Values estimated by a neural network for materials that may not exist (not simulated directly).

Th2GeO6 (P-3m1), (01-11) surface
functional: ML-r2SCAN
surface energy: 0.98 J/m²

Ca$_{3}$Pt$_{3}$Sn (Cmcm)
functional: ML-r2SCAN
predicted band gap: 0.00 eV

FeIn$_{2}$ (P4/mmm)
functional: ML-r2SCAN
bulk modulus B$_{0}$: 74 GPa

crystalline Ti3AlN4 on amorphous Al2O3
functional: ML-r2SCAN
remark: a learned potential made the glass; this method failed a lab check
effective gate work function φ$_{m}$,eff: 3.26 eV

Mg$_{4}$In$_{2}$Ir$_{4}$Rh$_{3}$W (Cmmm)
functional: ML-r2SCAN
predicted band gap: 0.00 eV

SrAgSb (Cc)
functional: ML-r²SCAN and r²SCAN+rVV10
static ε$_{r}$: 19.6

Ba$_{2}$Ge (Pnma), single Ge ↔ Ba site swap, charge: 0
functional: ML-r2SCAN
formation energy of a pair of neighbouring anti-site defects: 3.90 eV

Al (I4/mmm), dilute-limit Ta incorporation
functional: ML-r2SCAN
ΔH$_{sol}$ (elemental solute reference): -0.61 eV

Si-terminated V$_{3}$Si(111) covered by Ni(001)
functional: ML-r²SCAN+rVV10
remark: this method failed a lab check
work of interfacial separation per unit area: 4.57 J/m²

Mg$_{2}$Zr$_{3}$Pt$_{23}$(117) surface (P4mm)
functional: ML-RPBE
OH adsorption energy (RPBE): -0.41 eV

Li$_{5}$Cd$_{4}$SnSb$_{3}$(111) surface (P$\bar{4}$2m)
functional: ML-r2SCAN
surface energy: 0.46 J/m²

SmMgCuRhW$_{31}$ (C2/m)
functional: ML-r2SCAN
bulk modulus B$_{0}$: 272 GPa